formula, space group, functional, bulk modulus [GPa]
In2SeI2, "R-3m, rhombohedral", ML-r2SCAN+rVV10, 21.5
Zr5AgSn3, P63/mcm, ML-r2SCAN meta-GGA, 114
Ta11Cr, "Cmmm, orthorhombic", ML-r2SCAN meta-GGA, 193
LaCu6Ti4Ir4O24, "Pmm2, orthorhombic", ML-r2SCAN meta-GGA, 222
SrMg2Sn4, "P4/nmm, tetragonal", ML-r2SCAN meta-GGA, 41.9
C16H11OBr, "P1, triclinic", ML-r2SCAN+rVV10, 11.4
Ti4Si2Sc3, "P63/mmc, hexagonal", ML-r2SCAN meta-GGA, 101
UNTe, "P4/nmm, tetragonal", ML-r2SCAN meta-GGA, 39.8
Ba3PbCa2S6, "C2/m, monoclinic", ML-r2SCAN+rVV10, 53
CaPd3B, Aea2, ML-r2SCAN meta-GGA, 123
Ga24H22Zn2I2O4, "P-1, triclinic", ML-r2SCAN+rVV10, 20.3
NaSrAlRh, Pm, ML-r2SCAN meta-GGA, 26.4
sodium germanate, "P21/c, monoclinic", ML-r2SCAN meta-GGA, 57
Li8PaTa7N16, C2/c, ML-r2SCAN meta-GGA, 166
CuAu5Se3, "P21/m, monoclinic", ML-r2SCAN+rVV10, 59
Sc2ZrIr3, "P4/mmm, tetragonal", ML-r2SCAN meta-GGA, 182